Output of a DFT surrogate for known or invented materials

Calculations on Ba6Al12Ag5P3Au10 (R-3m) with ML-r2SCAN yield an unscreened Drude plasma frequency ħω_p of 2.8 eV.

Calculations on CaPtZnGa2 intermetallic (Imm2) with ML-r2SCAN yield an unscreened Drude plasma frequency ħω_p of 6.1 eV.

Calculations on CsHgBi3 intermetallic (Cmcm) with ML-r2SCAN+rVV10 yield an unscreened Drude plasma frequency ħω_p of 4.1 eV.

With ML-r2SCAN, we obtain for Ba3In2Fe2CuPt16 (P4/mmm) an unscreened Drude plasma frequency ħω_p of 3.1 eV.

Calculations on Ca2GaCu2 intermetallic (C2/m) with ML-r2SCAN yield an unscreened Drude plasma frequency ħω_p of 3.6 eV.

With ML-r2SCAN+rVV10, we obtain for ScPd3Cu3 intermetallic (P6_3/m) an unscreened Drude plasma frequency ħω_p of 4.1 eV.

With ML-r2SCAN, we obtain for Zr3Sn2GeAu12 (P-42_1m) an unscreened Drude plasma frequency ħω_p of 3.3 eV.

Calculations on Sc8LiN3S3 (R-3m) with ML-r2SCAN yield an unscreened Drude plasma frequency ħω_p of 2.8 eV.

Calculations on Fe2Mg5In (Amm2) with ML-r2SCAN yield an unscreened Drude plasma frequency ħω_p of 3.3 eV.

Calculations on manganese arsenide (MnAs) (Pnma) with ML-r2SCAN yield an unscreened Drude plasma frequency ħω_p of 3.8 eV.

With ML-r2SCAN, we obtain for Fe2MgIr intermetallic (I4/mmm) an unscreened Drude plasma frequency ħω_p of 5.1 eV.

Calculations on Ce2Ru2Tl (Cmmm) with ML-r2SCAN yield an unscreened Drude plasma frequency ħω_p of 2.9 eV.